| Crystal | Symmetry | Case | Functional | Remark | Result |
|---|---|---|---|---|---|
| rhodium monoxide | C2/c | - | ML-DFT-r2SCAN | - | 66 component of the elastic stiffness tensor in Voigt notation 66.6 GPa |
| Ca2LaMn4Ge6Os2 | P-42m | - | ML-DFT-r2SCAN | - | CIE L* 74.0 |
| C4H5CuN2Sb3 | P21/c | - | ML-r2SCAN+rVV10 shifted to the HSE06 gap | - | birefringence at a wavelength of 589 nm 0.61 |
| chromium monohydride | P63/mmc | - | ML-DFT-r2SCAN | - | volume per atom 7.68 Å3/atom |
| CaY6Al2 | P4/mmm | - | ML-DFT-r2SCAN | - | spectral position of the reflectivity minimum 467 nm |
| bcc Nb(100)/trigonal MgI2(0001) interface, lattice match 2 | - | - | ML-r2SCAN+rVV10 with HSE06 band edges | this method failed a lab check | p-type Schottky barrier 3.71 eV |
| SrSc2S3 | P-62m | - | ML-DFT-r2SCAN | - | 450 nm reflectance 7.5 % |
| SrIr2 | Fd-3m | (110) surface | ML-DFT-r2SCAN | - | scalar surface stress ½ Tr f (positive if tensile) 1.12 N/m |